{"formula": "Bi2 O5 Sn1", "sg": "Cmcm, #63", "xc": "ML-HSE", "estimated bandgap energy [eV]": 2.52}
{"formula": "Ge33S9Te58 glass", "xc": "ML-HSE", "remark": "a learned potential made the glass", "estimated energy gap excluding band tails [eV]": 1.32}
{"formula": "N6 Nb5", "sg": "P6_3/mcm, #193", "xc": "ML-r²SCAN", "formation enthalpy [eV per atom]": -1.26}
{"formula": "NaMgF3 (010)/AgInTe2 (001) interface", "xc": "ML-r²SCAN+rVV10 with HSE06 band edges", "valence band lineup (film measured from the substrate) [eV]": -4.38}
{"formula": "RuAl (110) contact to single-layer Bi2Se3", "xc": "ML-r²SCAN+rVV10", "unrelaxed work of separation W_sep [J m⁻²]": 3.25}
{"formula": "Sn3Se2S2", "sg": "C2/m", "xc": "ML-r²SCAN", "formation enthalpy [eV per atom]": -0.45}
{"formula": "F12 Lu3 O6 Sr2 Y3", "sg": "R3m, #160", "xc": "ML-r²SCAN", "estimated bandgap energy [eV]": 4.23}
{"formula": "Ca1 Pd2 Y1", "sg": "P4/mmm, #123", "xc": "ML-r²SCAN", "plasma energy [eV]": 5.72}
{"formula": "Ir2 Si1", "sg": "Fm-3m, #225", "case": "(110) face", "xc": "ML-r²SCAN", "surface energy σ [J m⁻²]": 2.24}
{"formula": "Ta2Si on β-Ga2O3(010)", "xc": "ML-r²SCAN with HSE06 band edges", "remark": "this method failed a lab check", "Schottky barrier height for electrons [eV]": 0.30}
{"formula": "Cu (copper)", "sg": "Fm-3m, #225", "case": "Pb in dilute solid solution", "xc": "ML-r²SCAN", "solution enthalpy referenced to the pure solute element [eV]": 1.61}
{"formula": "interface of In0.375Ga0.625As0.1875Sb0.8125 with In0.8125Al0.1875As on In0.25Al0.75Sb(001)", "xc": "ML-HSE06+SOC", "remark": "this method failed a lab check", "conduction band lineup (second layer measured from the first layer) [eV]": -0.27}
{"formula": "Bi1 Ge1 P1", "sg": "Pc, #7", "xc": "ML-HSE", "estimated bandgap energy [eV]": 0.00}
{"formula": "film of LaPt5 on InGaAs2 (001)", "xc": "ML-r²SCAN", "interface energy per unit area [J m⁻²]": 0.36}
{"formula": "W2Te9", "sg": "P-1", "case": "(10-1) surface", "xc": "an ML model of the study of adsorption in HSE06 (starting from r²SCAN+rVV10's structures)", "energy of adsorption of CO from the Heyd–Scuseria–Ernzerhof (HSE06) functional [eV]": -0.20}
{"formula": "Mg1 Se1 Te1", "sg": "Pmn2_1, #31", "case": "neutral missing selenium atom, in the selenium-rich limit", "xc": "ML-r²SCAN+rVV10", "E_form [eV]": 1.60}